Machine-learning estimates, not calculations

We ran ML-predicted r2SCAN+rVV10 on PtCoO2(11-20) (R-3m) grown on Ag(110) (Fm-3m) and found that its interface separation energy is 1.72 J/m².

We ran ML-predicted r2SCAN+rVV10 on Pm-3m VRh3(111) on Pnma MoO3(100) (remark: this method failed a lab check: work of separation) and found that its interface separation energy is 1.41 J/m².

We ran ML-predicted r2SCAN+rVV10 on P6/mmm ThNi2(0001) on I4/m Ta4N5(100) and found that its interface separation energy is 3.67 J/m².

When InTe(110) (Fm-3m) grown on Ti3Se4(10-10) (P6_3/m) is calculated with ML-predicted r2SCAN+rVV10, the interface separation energy is 1.03 J/m².